Rough figures, taken from calculations and perturbed at random

formula  symmetry  system  functional  result
polar orthorhombic hafnia  No. 29  Mg substituting for Hf paired with N substituting for O  approximate HSE06  E$_{bind}$ for n-type limit, E$_{F}$ = E$_{c}$ (positive means attraction) -1.09 eV
4H-silicon carbide  -  Cl substituting for C paired with H in an interstitial position  approximate HSE06  E$_{bind}$ for Cl$_{C}$[+] + H$_{i}$[-] → (Cl$_{C}$-H$_{i}$)[0] (positive means attraction) 1.57 eV